## K(110) on top of ZrO2-terminated BaZrO3(001)
ML-r²SCAN+rVV10 results
remark: this method failed a lab check
work of separation: 0.61 J/m²

## Na(110) on top of Ti2N(111)
ML-r²SCAN+rVV10 results
remark: this method failed a lab check
work of separation: 0.93 J/m²

## Y(0001) on top of Ti-terminated PbTiO3(100)
ML-r²SCAN+rVV10 results
remark: this method failed a lab check
work of separation: 2.99 J/m²

## Nb(110) on top of Ta-terminated TaB2(0001)
ML-r²SCAN+rVV10 results
remark: this method failed a lab check
work of separation: 5.20 J/m²